{"compound": "SrLaIr6Rh2Au6", "space_group": "Immm", "method": "ML-r²SCAN", "plasma energy ħω_p [eV]": 3.37}
{"compound": "MnCrHf", "space_group": "Imma, orthorhombic", "method": "ML-r²SCAN", "plasma energy ħω_p [eV]": 2.95}
{"compound": "ordered LaAs₀.₈P₀.₂", "space_group": "I4/m, tetragonal", "method": "ML-r²SCAN", "plasma energy ħω_p [eV]": 0.61}
{"compound": "NbRuO₄", "space_group": "I4₁md, tetragonal", "method": "ML-r²SCAN", "plasma energy ħω_p [eV]": 0.52}
{"compound": "Cu₄Zr₂FeSi₄", "space_group": "Immm, orthorhombic", "method": "ML-r²SCAN", "plasma energy ħω_p [eV]": 2.22}
{"compound": "Ir₃YSi₂", "space_group": "Imma, orthorhombic", "method": "ML-r²SCAN", "plasma energy ħω_p [eV]": 3.39}
{"compound": "HfMoAl6", "space_group": "P4/mmm", "method": "ML-r²SCAN", "plasma energy ħω_p [eV]": 2.58}
{"compound": "LaPt3Al2", "space_group": "Cmcm", "method": "ML-r²SCAN", "plasma energy ħω_p [eV]": 3.70}
{"compound": "Nb₂TaTi₅", "space_group": "I4, tetragonal", "method": "ML-r²SCAN", "plasma energy ħω_p [eV]": 3.90}
{"compound": "PdCa₃As₄", "space_group": "Immm, orthorhombic", "method": "ML-r2SCAN+rVV10", "plasma energy ħω_p [eV]": 2.08}
{"compound": "PtRuCuZn", "space_group": "F-43m", "method": "ML-r²SCAN", "plasma energy ħω_p [eV]": 5.00}
{"compound": "InVCu", "space_group": "P4/nmm, tetragonal", "method": "ML-r²SCAN", "plasma energy ħω_p [eV]": 3.85}
{"compound": "Cu₂YBaGe₂", "space_group": "P-3m1, trigonal", "method": "ML-r²SCAN", "plasma energy ħω_p [eV]": 3.26}
{"compound": "Al₆Rh₄Y", "space_group": "I-42m, tetragonal", "method": "ML-r²SCAN", "plasma energy ħω_p [eV]": 3.30}
{"compound": "GaAgScLa", "space_group": "F-43m, cubic", "method": "ML-r²SCAN", "plasma energy ħω_p [eV]": 2.91}
{"compound": "Ga₃SrBa₂", "space_group": "P-1, triclinic", "method": "ML-r²SCAN", "plasma energy ħω_p [eV]": 1.65}
{"compound": "W₇Mo₇VTi", "space_group": "Cmmm, orthorhombic", "method": "ML-r²SCAN", "plasma energy ħω_p [eV]": 6.55}
{"compound": "CuAlCa₄Li₄Ge₃", "space_group": "R-3m, rhombohedral", "method": "ML-r²SCAN", "intraband plasma energy at the r2SCAN level [eV]": 2.04}
{"compound": "PtMoTa₆", "space_group": "I4/mmm, tetragonal", "method": "ML-r²SCAN", "plasma energy ħω_p [eV]": 4.65}
{"compound": "Ag₆PtPd₂", "space_group": "C2/m, monoclinic", "method": "ML-r²SCAN", "plasma energy ħω_p [eV]": 5.82}
{"compound": "CoMg₃Ti₄", "space_group": "P-3, trigonal", "method": "ML-r²SCAN", "plasma energy ħω_p [eV]": 2.14}
{"compound": "Mo₃Zr₄La₃As₃O₅", "space_group": "P-42m, tetragonal", "method": "ML-r²SCAN", "plasma energy ħω_p [eV]": 2.80}
{"compound": "MgTiRhZn", "space_group": "P4mm", "method": "ML-r²SCAN", "intraband plasma energy at the r2SCAN level [eV]": 3.45}
{"compound": "YScP₄Rh₄", "space_group": "Fmmm, orthorhombic", "method": "ML-r²SCAN", "plasma energy ħω_p [eV]": 3.04}
{"compound": "GaZnMgY", "space_group": "F-43m, cubic", "method": "ML-r²SCAN", "plasma energy ħω_p [eV]": 4.53}
{"compound": "La₂CaAs₃", "space_group": "P-3m1, trigonal", "method": "ML-r2SCAN+rVV10", "plasma energy ħω_p [eV]": 2.75}
{"compound": "Zn₅MnY₆", "space_group": "Immm, orthorhombic", "method": "ML-r²SCAN", "plasma energy ħω_p [eV]": 2.99}
{"compound": "Rh₂Ni₃Co", "space_group": "C2/m, monoclinic", "method": "ML-r²SCAN", "plasma energy ħω_p [eV]": 5.21}
{"compound": "Au₁₀Ag₅Zn₃Sr₂", "space_group": "R-3m, rhombohedral", "method": "ML-r²SCAN", "plasma energy ħω_p [eV]": 4.99}
{"compound": "Mo₂Dy₅", "space_group": "C2/m, monoclinic", "method": "ML-r²SCAN", "plasma energy ħω_p [eV]": 2.06}
{"compound": "LiGaTe2", "space_group": "P3m1", "method": "ML-r2SCAN+rVV10", "plasma energy ħω_p [eV]": 1.00}
{"compound": "Pd₃TaLi₂", "space_group": "P2/c, monoclinic", "method": "ML-r2SCAN, from the Fermi surface", "average plasma frequency ω_p [eV]": 3.90}